Q: What does ML-r²SCAN give for Ca9Al6Zn20Cu8 (space group R3)?
A: The R(650 nm) is 67.9 %.

Q: What does ML-r²SCAN give for Au1 Co4 Ti1 (space group F-43m, no. 216)?
A: The R(650 nm) is 60.3 %.

Q: What does ML-r²SCAN give for Ga16 Pt3 Sm18 Sr3 (space group Pmn21, no. 31)?
A: The R(650 nm) is 54.5 %.

Task: estimate the ML-r²SCAN result for As2 Ba1 Mg1 Mn1 Rh1 (space group P4/nmm, no. 129).
Answer: R(650 nm) 35.4 %

Q: What does ML-r²SCAN give for As1 Te1 Ti2 (space group P-6m2, no. 187)?
A: The R(650 nm) is 42.2 %.

Q: What does ML-r²SCAN give for Au1 Bi2 Pt6 Sn1 W5 (space group P3m1, no. 156)?
A: The R(650 nm) is 54.6 %.

Task: estimate the ML-r²SCAN result for Ag2 Ca1 La2 (space group P4/mbm, no. 127).
Answer: R(650 nm) 64.1 %

Task: estimate the ML-r²SCAN result for Al2In3Ga3Cu7 (space group P-3m1).
Answer: R(650 nm) 72.8 %

Task: estimate the ML-r²SCAN result for Cu1 Ru1 Sc1 Sn1 (space group F-43m, no. 216).
Answer: R(650 nm) 44.1 %

Q: What does ML-r²SCAN give for Ba2 Cd4 In4 Mg3 Sc3 (space group Pmn21, no. 31)?
A: The R(650 nm) is 58.6 %.

Q: What does ML-r²SCAN give for Al3 Co4 Cu11 Sc8 Zr1 (space group Cmc21, no. 36)?
A: The R(650 nm) is 55.9 %.

Q: What does ML-r²SCAN give for Ga5 Mn2 Ti1 (space group I4/mmm, no. 139)?
A: The R(650 nm) is 57.0 %.

Q: What does ML-r²SCAN give for Ir5 La1 Ru4 (space group P4/mmm, no. 123)?
A: The R(650 nm) is 71.1 %.

Q: What does ML-r²SCAN give for C6 Hf3 Mn1 Nb1 Ti4 (space group R3m, no. 160)?
A: The R(650 nm) is 47.1 %.

Q: What does ML-r²SCAN give for SrGa2Pt (space group Cmcm)?
A: The R(650 nm) is 59.6 %.

Task: estimate the ML-r²SCAN result for Ni5 Y1 Zn7 (space group Imm2, no. 44).
Answer: R(650 nm) 61.8 %

Task: estimate the ML-r²SCAN result for Al2 Ga1 Ir1 Ni4 Sc1 (space group P4/mmm, no. 123).
Answer: R(650 nm) 52.8 %

Q: What does ML-r²SCAN give for Ni3RuPd2In3 (space group P-62m)?
A: The R(650 nm) is 57.8 %.

Q: What does ML-r²SCAN give for In3 Pd7 (space group P321, no. 150)?
A: The R(650 nm) is 64.1 %.

Q: What does ML-r²SCAN give for Cu7 Mg5 (space group Immm, no. 71)?
A: The R(650 nm) is 82.0 %.

Task: estimate the ML-r²SCAN result for Ca2 Ga1 Mg4 Zn3 (space group P-4m2, no. 115).
Answer: R(650 nm) 79.9 %

Q: What does ML-r²SCAN give for Co4 Fe9 Ge5 Hf3 (space group R3m, no. 160)?
A: The R(650 nm) is 54.0 %.

Q: What does ML-r²SCAN give for Ge1 La2 P3 Pt4 (space group P-4m2, no. 115)?
A: The R(650 nm) is 44.0 %.

Q: What does ML-r²SCAN give for La2Rh3PdGa4 (space group P-4m2)?
A: The R(650 nm) is 53.9 %.

Task: estimate the ML-r²SCAN result for Al1 Ba1 Pt2 (space group Cmcm, no. 63).
Answer: R(650 nm) 52.8 %

Task: estimate the ML-r²SCAN result for Ba3 Cu11 (space group C2, no. 5).
Answer: R(650 nm) 59.2 %

Q: What does ML-r²SCAN give for C3 Ta1 Ti5 (space group P-3m1, no. 164)?
A: The R(650 nm) is 45.8 %.

Task: estimate the ML-r²SCAN result for GdAgAs (space group P-62m).
Answer: R(650 nm) 40.3 %

Q: What does ML-r²SCAN give for Ca8In2Ga (space group C2/m)?
A: The R(650 nm) is 59.2 %.

Q: What does ML-r²SCAN give for La2Au3AlSi4 (space group P-4m2)?
A: The R(650 nm) is 53.7 %.

Task: estimate the ML-r²SCAN result for Ag1 La4 Pt3 (space group P21/m, no. 11).
Answer: R(650 nm) 48.9 %

Q: What does ML-r²SCAN give for Zn5Cu7Sn5Pd6 (space group C2)?
A: The R(650 nm) is 68.2 %.